Surrogate-model predictions

{"formula": "BaI2(100) covered by TiSi2(010) [Cmcm]", "xc": "estimated r2SCAN+rVV10", "remark": "this method failed a lab check: work of separation", "work of separation [J/m²]": 0.63}